Q: What does an ML model of a dielectric-dependent hybrid + SOC give for the junction between Ba₀.₅Pb₀.₅Hf₀.₂₅Sn₀.₇₅O₃ and LaScO₃ (substrate: NdScO₃(001)) (remark: this method failed a lab check)?
A: The hole barrier from Ba₀.₅Pb₀.₅Hf₀.₂₅Sn₀.₇₅O₃ into LaScO₃ is 0.1 eV.

Task: estimate the ML-hybrid DFT (HSE06) result for a Sc substitutional on Cd in Cd₃BeS₄ [P4̄3m] (remark: further charges may be stable).
Answer: charge-state transition level (-1/0) referenced to the VBM 3.0 eV

Task: estimate the ML-DFT (r2SCAN) result for NaLiSO₄ [Pna2₁].
Answer: enthalpy of formation -2.0 eV/atom

Q: What does ML-r2SCAN+rVV10 give for amorphous Ge76Si16Sn8 oxide (remark: a learned potential made the glass)?
A: The density is 3.6 g/cc.

Q: What does ML-DFT (r2SCAN) give for Ti₃Ru₂O₁₁ [C2/c]?
A: The effective mass of electrons is 1.5 m_e.

Task: estimate the ML-HSE06 + SOC result for the junction between InAs and In₀.₁₂₅Al₀.₆₂₅Ga₀.₂₅As₀.₄₃₇₅Sb₀.₅₆₂₅ (substrate: InP(001)) (remark: this method failed a lab check).
Answer: electron barrier from InAs into In₀.₁₂₅Al₀.₆₂₅Ga₀.₂₅As₀.₄₃₇₅Sb₀.₅₆₂₅ 1.2 eV

Task: estimate the ML-DFT (r2SCAN) result for the (10-10) surface of ScWRe2C3 [P3m1].
Answer: WF 4.0 eV

Q: What does ML-r2SCAN+rVV10 give for amorphous Bi54Si25Au14Pb7 oxide (remark: a learned potential made the glass)?
A: The formation energy is -1.8 eV/atom.

Q: What does ML-DFT (r2SCAN) give for Ga5Ir4 [P21]?
A: The predicted bandgap is 0.0 eV.

Q: What does ML-DFT (r2SCAN) give for Ta₃Si₄N₉ [P6̄m2]?
A: The enthalpy of formation is -1.2 eV/atom.

Q: What does ML-DFT (r2SCAN) give for RbBaCdAlS4 [R3m]?
A: The low-frequency dielectric constant is 10.

Q: What does ML-r2SCAN with HSE06 band edges give for a film of MgGa₂ on Si (100), with Li segregated at the interface (remark: this method failed a lab check)?
A: The Schottky barrier height for electrons is 0.3 eV.